Estimates, from a fitted model

Columns: ML-estimated smallest direct gap [eV]; ML-estimated thermal conductivity κ [W/(m K)]; ML-estimated volume per atom [Å³]; ML-estimated enthalpy of formation [eV/atom]; ML-estimated band gap [electronvolts]
Mg3ZrP2SnO11 is 5.09 1.9 12.52 -2.88 4.59
Cs2AgBiI4.11Br1.89 is 2.13 0.28 41.0 -1.06 2.01
Al0.3In0.7Sb is 1.02 5.1 32.4 -0.18 0.72
VAg7S6 is 1.29 0.33 20.1 -0.28 0.96
Cd2BiSI5 is 2.36 0.34 34.9 -0.56 2.07
Yb2ZnSe4 is 1.27 1.7 25.8 -1.61 1.82
Be2K2S4SeTi is 2.27 1.5 21.7 -1.39 1.79
Ba0.27Ti0.995Mn0.005Pb0.73O3 is 3.33 2.0 12.85 -2.76 3.38
KLi3O2 is 5.68 4.7 11.55 -1.85 5.29
Cs4BeP2 is 1.80 0.73 39.6 -0.51 1.61
CsCrSe2 is 1.74 1.4 26.3 -1.02 1.34
LiAl3Se6 is 3.29 2.0 24.1 -1.13 3.30
ClPZr is 1.85 5.3 22.9 -1.68 1.40
Ta0.5Hf0.5N0.95O1.05 is 2.44 3.9 11.43 -2.39 2.10
Sr2YSbO6 is 5.75 3.1 14.04 -3.03 4.14
Cs6SI4 is 3.70 0.49 47.9 -1.63 3.83